Estimates for ideal, clean interfaces

ML-estimated r²SCAN+rVV10 gives Hf(0001)/O-ended PdCoO2(0001) (remark: this method has passed no lab check, and failed one on pairs that react) a separation work of 6.1 J/m^2. ML-estimated r²SCAN+rVV10 predicts that LuIr2(111) grown on cubic NbN(100) has an ideal work of separation (W_sep) of 3.28 J/m^2.